Estimated by a model fitted to DFT

## 4H-SiC, nearest-neighbour configuration of N occupying one C site and Al occupying one C site
ML-estimated HSE06 results
reaction energy gain for Al_C(+1) + N_C(+1) → Al_C–N_C(+2): 0.02 eV

## monoclinic HfO2, N on O's site next to Sc on Hf's site
ML-HSE06 results
binding energy of the complex formed via N_O(-1) + Sc_Hf(-1) → N_O–Sc_Hf(-2): -0.4 eV

## wurtzite GaN, single F interstitial immediately neighbouring Nb substituting for Ga
ML-predicted HSE06 results
neutral complex dissociation energy: 3.02 eV